Values estimated by a neural network for possibly hypothetical materials

When C₅H₁₅Br₂NPMo in P1̄ is calculated with ML-r2SCAN+rVV10, the distance to the next valence band is 0.036 eV.
We ran ML-r2SCAN+rVV10 on KSc₃HCl₁₁ in P31m and found that its distance to the next valence band is 0.002 eV.
When Sr₂Ca₂Bi₂Se in I4/mmm is calculated with ML-r2SCAN+rVV10, the distance to the next valence band is 0.051 eV.
We ran ML-r2SCAN+rVV10 on MnC₃NH₄I₂ in P3̄m1 and found that its distance to the next valence band is 0.022 eV.
We ran ML-DFT (r2SCAN) on Cs₂ZrGe₂O₇ in C2/c and found that its distance to the next valence band is 0.003 eV.
We ran ML-r2SCAN+rVV10 on K₂Y₂HfS₆ in C2/m and found that its distance to the next valence band is 0.002 eV.
We ran ML-r2SCAN+rVV10 on Si₁₅H₁₆N₂O₃S in P1̄ and found that its distance to the next valence band is 0.047 eV.
We ran ML-r2SCAN+rVV10 on ordered Cs₀.₅Na₀.₅MgAs in P4mm and found that its distance to the next valence band is 0.000 eV.
We ran ML-r2SCAN+rVV10 on Pb₃S₂Cl₂ in C2/m and found that its distance to the next valence band is 0.608 eV.
We ran ML-r2SCAN+rVV10 on Y₂TeSe₂ in Immm and found that its distance to the next valence band is 0.119 eV.
When MoTe₂O₆ in P1̄ is calculated with ML-DFT (r2SCAN), the distance to the next valence band is 0.248 eV.
We ran ML-r2SCAN+rVV10 on Ta₂InAsSe₂O₁₄ in R3̄m and found that its distance to the next valence band is 0.010 eV.
When Ra₅Tm₂Pt₆O₂₀ in C2/m is calculated with ML-DFT (r2SCAN), the distance to the next valence band is 0.030 eV.
We ran ML-r2SCAN+rVV10 on Fr₂K₂CeSe₄ in C222 and found that its distance to the next valence band is 0.164 eV.
We ran ML-r2SCAN+rVV10 on C₉H₉ClO₃ in P2₁ and found that its distance to the next valence band is 0.001 eV.
We ran ML-r2SCAN+rVV10 on C₁₆H₂₂CdN₄S₈ in P1̄ and found that its distance to the next valence band is 0.029 eV.
When P₈H₃₀N₄O₂₄Sc₂ in P1̄ is calculated with ML-r2SCAN+rVV10, the distance to the next valence band is 0.009 eV.
When Rb₂In₂Se₃SO₁₆ in R3c is calculated with ML-DFT (r2SCAN), the distance to the next valence band is 0.000 eV.
We ran ML-r2SCAN+rVV10 on SrAgAs in P6̄m2 and found that its distance to the next valence band is 0.014 eV.
We ran ML-r2SCAN+rVV10 on Rb2Cd2GaAgAsI7 in C2/m and found that its distance to the next valence band is 0.196 eV.
When C₁₁H₁₈Cl₃NO₃ in P2₁/m is calculated with ML-r2SCAN+rVV10, the distance to the next valence band is 0.001 eV.
When SnClBr in P3m1 is calculated with ML-r2SCAN+rVV10, the distance to the next valence band is 1.190 eV.
We ran ML-r2SCAN+rVV10 on KRbReI₆ in Fmm2 and found that its distance to the next valence band is 0.026 eV.
When YNiO2 in C2/m is calculated with ML-DFT (r2SCAN), the distance to the next valence band is 0.124 eV.